MnIr(112) deposited on RbCl(100) by ML-r²SCAN+rVV10 with HSE06 band edges (remark: this method failed a lab check) -> electron Schottky barrier 1.88 eV
Fm-3m TaC(100) on F-43m GaN(110) by ML-r²SCAN+rVV10 with HSE06 band edges (remark: this method failed a lab check) -> electron Schottky barrier 0.85 eV
MoSi₂(110) deposited on Gd₂Ti₂O₇(110) by ML-r²SCAN+rVV10 with HSE06 band edges (remark: this method failed a lab check; 4f levels left out) -> electron Schottky barrier 0.74 eV
Ag(100) deposited on BaF₂(111) by ML-r²SCAN+rVV10 with HSE06 band edges (remark: this method failed a lab check) -> electron Schottky barrier 3.25 eV